Neural-network predictions for materials that may not exist

## ZnCo2Al3 (P4/mmm), Zn migration by the vacancy mechanism, path: the easiest
ML-r2SCAN on a learned potential's paths results
migration barrier: 0.69 eV

## hexagonal YSi2, (21-31)-oriented surface
ML-r2SCAN+rVV10 results
surface energy σ: 0.85 J/m²

## glassy Ga6Ag6As24Se64
ML-r2SCAN+rVV10 results
remark: a learned potential made the glass
formation energy: -0.09 eV per atom

## interface of In0.5Al0.125Ga0.375As with In0.1875Al0.8125As0.6875Sb0.3125, (001) orientation, at the in-plane lattice constant of InAs0.625P0.375
ML-HSE06 + spin-orbit coupling results
remark: this method failed a lab check
valence band offset ΔEv (positive if lower in In0.1875Al0.8125As0.6875Sb0.3125): 0.04 eV

## interface of In0.75Ga0.25As0.8125Sb0.1875 with AlAs0.5Sb0.5, (001) orientation, at the in-plane lattice constant of GaSb
ML-HSE06 + spin-orbit coupling results
remark: this method failed a lab check
valence band offset ΔEv (positive if lower in AlAs0.5Sb0.5): 0.18 eV

## WTc2Os5 (C2/m)
ML-r²SCAN results
incompressibility: 367 GPa

## ZnMg3O4 (Imm2), (100)-oriented surface
ML-r²SCAN results
surface energy σ: 1.36 J/m²

## interface of K0.5Na0.5NbO3 with NaTa0.25Sb0.75O3, (001) orientation, at the in-plane lattice constant of BaHf0.75Ti0.25O3
an ML model of a dielectric-dependent hybrid + spin-orbit coupling results
remark: this method failed a lab check
valence band offset ΔEv (positive if lower in NaTa0.25Sb0.75O3): 0.55 eV

## Mg2Sn3HgP6 (P21/c)
ML-r²SCAN results
isotopically pure average lattice thermal conductivity at 300 K (r2SCAN, BTE): 2.87 W m-1 K-1

## K4Ba3Cu3Te3S5 (P21/c)
ML-HSE results
estimated band gap Eg: 0.00 eV

## Sc2TlPuO8 (Cmmm)
ML-HSE results
estimated band gap Eg: 2.48 eV

## Ca7Sc2TiCo14O33 (R-3)
ML-r2SCAN+rVV10, averaged at 300 K results
direction-averaged hole mass: 11.1 m_0

## GaTe3 (Cmcm), (010)-oriented surface
ML-r2SCAN+rVV10 results
surface energy σ: 0.18 J/m²

## Pt(111) on KMgF3(110) (cubic perovskite structure)
ML-r2SCAN+rVV10 results
remark: this method failed a lab check
ideal work of separation: 0.55 J/m²

## glassy 44.6ZnO·34.9SnO2·15.1Al2O3·5.4Ga2O3
ML-r2SCAN+rVV10 results
remark: a learned potential made the glass
mass density (ρ): 5.38 g/cc

## BeSiN2 (I-42d), (102)-oriented surface
ML-r2SCAN+rVV10 results
surface energy σ: 3.14 J/m²